Predictions of a model fitted to DFT.

[ML-r2SCAN+rVV10] Cs2NiO2 (space group I4/mmm), (001) surface: tensile surface stress averaged over directions = 0.46 N/m
[ML-r2SCAN+rVV10] K2NaAlAs2 (space group Ibam): distance to the next valence band = 0.177 eV